Surrogate-model predictions

At the estimated HSE06 level, a defect pair of a vanadium interstitial and Pt incorporated on the Si sublattice in 4H-silicon carbide shows a binding energy (positive if they attract) (Pt_Si(-1) + vanadium_i(+1) → Pt_Si–vanadium_i(0)) of 2.46 eV.
At the ML-estimated HSE06 level, a defect pair of Y incorporated on the Hf sublattice and S incorporated on the O sublattice (YHf–SO) in monoclinic hafnium oxide in P21/c (remark: shallow levels aren't counted) shows a transition level below conduction band (+5/+3) of 4.46 eV.
At the surrogate HSE06 level, a defect pair of a Na interstitial and Re incorporated on the Ga sublattice (Na_i–Re_Ga) in alpha-gallium nitride shows a binding energy (positive if they attract) (Re_Ga(+2) + Na_i(+1) → Re_Ga–Na_i(+3)) of -0.86 eV.